Estimated by a model fitted to DFT

crystal & space group & case & theory & remark & result \\
\hline
α-quartz SiO2 & P3221 & first-neighbour pair formed by B at a site normally held by Si and Cd on the Si sublattice & ML-estimated HSE06 & shallow levels aren't counted & E(0/-1) − E_VBM 1.89 eV \\
monoclinic Ga2O3 & - & Ca_Ga-Be_i complex & ML-predicted HSE06 & shallow levels aren't counted & +2/+1 level relative to the VBM 0.18 eV \\
cubic BAs & F-43m & nearest-neighbour configuration of a single Ta atom replacing B and a single Al atom replacing B & surrogate HSE06 & shallow levels aren't counted & transition level above valence band (+2/+1) 0.66 eV \\
TiO2 & P42/mnm & fluorine hopping via vacancies, rutile, on O's site, paired with a vacancy of O, charge +3 & ML-r2SCAN & - & migration barrier 0.92 eV \\
SiGe, ordered as zinc blende (the real alloy is random) & - & F at a site normally held by Si and a single Al atom replacing Ge side by side & ML-estimated HSE06 & shallow levels aren't counted & transition level above valence band (-1/-2) 1.07 eV \\
ZrO2 & P42/nmc & migration of interstitial Cr, tetragonal, charge +2 & surrogate r2SCAN & - & kinetic barrier to long-range diffusion 2.29 eV \\
LiTaO3 & - & As(i), q = +1, rhombohedral & ML-estimated r2SCAN & - & activation energy for migration 0.99 eV \\
orthorhombic Si2N2O & - & S on N's site next to Zn on Si's site & ML-HSE06 & shallow levels aren't counted & transition level for -1/-3 relative to the VBM 6.33 eV \\
hexagonal La2O3 & - & Li interstitial in the first coordination shell of interstitial Cr & ML-predicted HSE06 & shallow levels aren't counted & location of ε(0/-1) above the valence band edge 4.94 eV \\
bixbyite In2O3 & Ia-3 & Ta on In's site next to interstitial Ni & ML-predicted HSE06 & - & pair binding energy for a Fermi level at mid-gap -1.5 eV \\
wurtzite GaN & - & Si on N's site next to a vacancy of Ga & ML-predicted HSE06 & - & binding energy of the complex formed via Si_N(+1) + v_Ga(0) → Si_N–v_Ga(+1) 5.21 eV \\
4H-SiC & - & pair made of a Nb-for-C substitution and a vanadium-for-Si substitution & ML-estimated HSE06 & - & binding energy E$_{b}$ (positive = bound) for (Nb$_{\mathrm{C}}$–vanadium$_{\mathrm{Si}}$)$^{2+}$ formed from Nb$_{\mathrm{C}}^{+}$ + vanadium$_{\mathrm{Si}}^{+}$ 0.68 eV \\
zircon (ZrSiO4) & - & substitutional arsenic impurity at the oxygen site adjacent to an interstitial vanadium atom & estimated HSE06 & shallow levels aren't counted & (2+/1+) defect level above the top of the valence band 2.99 eV \\
zinc-blende GaAs & F-43m & single Al atom replacing Ga directly beside a vacant As site & ML-estimated HSE06 & - & pair binding energy for a Fermi level at mid-gap 0.21 eV \\
diamond cubic Si & - & nearest-neighbor pair of substitutional Re on the Si sublattice and Al substituting for Si & ML-HSE06 & - & pair binding energy for a Fermi level at the conduction band's bottom 0.71 eV \\
wurtzite AlN & P63mc & one Na atom in place of a host Al atom next to Y on the Al sublattice & ML-predicted HSE06 & shallow levels aren't counted & transition level for -1/-2 relative to the VBM 1.77 eV \\
TiSi2 & Fddd & Mg_Si–V_Si complex, C54 & estimated r2SCAN & - & migration energy 1.25 eV \\
β-Si3N4 & - & mobile interstitial Mn carrying total charge +1 & ML-estimated HSE06 & - & migration barrier 0.19 eV \\
diamond (C) & - & complex of a Bi atom occupying a C site and Ge at a C site & ML-estimated HSE06 & shallow levels aren't counted & distance of the 0/-1 level below the conduction band 1.72 eV \\
tetragonal rutile SnO2 & - & Ag on Sn's site next to Be on Sn's site & ML-predicted HSE06 & shallow levels aren't counted & transition level above valence band (-1/-2) 1.61 eV \\
InGaAs2 & P-4m2 & migration of interstitial Ag, ordered zinc-blende, charge +2 & ML-estimated r2SCAN & - & migration enthalpy 0.5 eV \\
zircon-type HfSiO4 & - & Ba atom occupying a Si site paired with a vacancy on the O site & ML-estimated HSE06 & - & association energy for Ba_Si(-2) + v_O(+2) → Ba_Si–v_O(0) 5.15 eV \\
zinc-blende ZnSe & - & Te interstitial with charge +1 & ML-estimated r2SCAN & - & migration energy 0.83 eV \\
GaSb & - & Bi atom at an interstitial site with charge -1, zinc-blende & ML-r2SCAN & - & migration barrier 1.06 eV \\
crystalline InGaZnO4, with Ga and Zn ordered in rows & - & P at a site normally held by O as a nearest neighbour of Mg occupying one Zn site & ML-estimated HSE06 & - & binding energy, neutral complex from neutral partners -0.21 eV \\
α-Al2O3 & R-3c & nearest-neighbour pair of Sn at a site normally held by Al and the Ca-on-Al substitution & surrogate HSE06 & shallow levels aren't counted & transition level above valence band (0/-2) 6.21 eV \\
cubic Y2O3 & Ia-3 & interstitial Mn immediately neighbouring Cl occupying one O site & ML-estimated HSE06 & - & binding energy with pair and constituents neutral 0.58 eV \\
monoclinic HfO2 & P21/c & C on the O sublattice next to W occupying one Hf site & surrogate HSE06 & - & pair binding energy (C_O(-2) + W_Hf(0) → C_O–W_Hf(-2)) 0.7 eV \\
rhombohedral LaAlO3 & - & interstitial Co atom [+1] & ML-HSE06 & - & energy barrier for diffusion (excluding formation) 2.04 eV \\
CdTe & F-43m & Se migration by the vacancy mechanism, zinc-blende, on Te's site, paired with a vacancy of Te, charge 0 & surrogate r2SCAN & - & activation energy for migration 1.62 eV \\
Cu2O & - & interstitial Ru atom [+2], cuprite & surrogate r2SCAN & - & kinetic barrier to long-range diffusion 1.16 eV \\
MgO & Fm-3m & substitutional Sn on the Mg site adjacent to Hf at a site normally held by Mg & ML-predicted HSE06 & - & binding energy in the neutral charge state 0.82 eV \\